Estimates, from a fitted model

# ML-estimated volume per atom [Å³]; ML-estimated volume modulus [gigapascals]; ML-estimated Debye θ [K]; ML-estimated formation enthalpy [eV/at.]
C3ClF2: 14.57 9.4 208 -0.60
LiCa4V3O12: 13.32 74 466 -3.0
MnGaTe2Br: 29.3 25.6 155 -0.67
rhombohedral SrHfAl2O6 (R3c, rhombohedral): 10.51 193 605 -3.6
NaP3H2O9: 11.97 31.1 409 -2.2
Hf2Ta2Cu2S11: 20.4 45.6 243 -1.2
ReSb3H8C2N2: 13.66 15.8 193 -0.01
CaBa(IO4)F: 16.90 51 283 -2.4
Cs4V11Al2O20F: 13.18 118 430 -2.6
KCdVCl6: 26.4 17.5 181 -1.6
MnSr2YCu2O8: 12.24 118 450 -2.4
RbZn4H18SeClO16: 10.54 30.6 324 -1.2
MgH1.77F0.23: 10.02 55 665 -0.63
Mg4BiB3O10: 10.49 120 540 -2.7
AgSbC2N2Br2F6: 18.94 10.6 140 -1.1
GdAg0.99Cu0.01Ge: 20.9 88 289 -0.66
Ba2FeBiSe5: 29.3 37.3 185 -1.2
Ge3BO5: 14.10 40.7 361 -1.8
NaDyAs4O12: 13.48 72 388 -2.0
Rb2SiW3O12: 14.60 76 321 -2.4
Ho7O2Au2: 20.9 100 241 -1.6
Co2Te2N: 16.49 88 273 -0.12
CsDySiSe4: 30.2 22.4 165 -1.5
SmZn2Ge2: 19.07 75 302 -0.49
monoclinic HgH6Mo2SI0.98P0.02O (P2_1/c, monoclinic): 14.92 22.6 194 -0.41
Ba4Li2B12O23: 11.77 42.9 365 -2.9
Zr2In5: 22.6 83 274 -0.39
DyCoP: 16.41 126 353 -1.1
Nd3FeO3: 17.20 105 327 -2.6
NaY(SiO3)2: 12.61 89 553 -3.3
Sm4MgOs0.88Si0.12: 28.0 55 193 -0.24
Rb3AlP1.8Bi0.2: 33.8 20.4 173 -0.62